Machine-learning estimates, not calculations

Within estimated r²SCAN+rVV10, tetragonal AgIn5Se8 (001)/orthorhombic KAuO2 (010) is found to have a separation work of 0.4 J/m².

hexagonal K3P (0001)/cubic Ca3SnO (110) was studied in estimated r²SCAN+rVV10, where its separation work equals 0.67 J/m².

Within estimated r²SCAN+rVV10, P42/mnm TaO2(100) on Fm-3m NaCl(100) (remark: this method failed a lab check: work of separation) is found to have a separation work of 0.36 J/m².

tetragonal Nb3B2 (100)/hexagonal AuSn (10-10) was studied in estimated r²SCAN+rVV10, where its separation work equals 2.78 J/m².